Machine-learning estimates, not calculations

Crystal, Space group, Case, Method, Result
GeO2, -, "interstitial As in the -1 charge state, rutile", ML-predicted r2SCAN, hopping barrier for long-range diffusion 1.11 eV
tetragonal ZrO2, -, Ag in interstitial configuration carrying total charge +1, ML-r2SCAN, migration energy 1.72 eV
ZnO, P63mc, "Mo_Zn-V_Zn pair, q = 0, wurtzite", estimated r2SCAN, migration barrier 1.82 eV
GaN, P63mc, "migration of interstitial manganese, wurtzite, charge +3", surrogate r2SCAN, kinetic barrier to long-range diffusion 1.35 eV
zinc-blende ZnSe, -, Ge in interstitial configuration carrying total charge 0, ML-r2SCAN, energy barrier for diffusion (excluding formation) 0.66 eV
θ-Al2O3, -, Au(i) [+3], ML-estimated r2SCAN, activation energy for migration 1.28 eV
Y3Al5O12, Ia-3d, "Mo migration by the interstitial mechanism, garnet, charge +6", ML-estimated r2SCAN, migration barrier 1.88 eV
Si2N2O, Cmc21, "Ag_int, q = -1, orthorhombic", ML-estimated HSE06, migration barrier 0.57 eV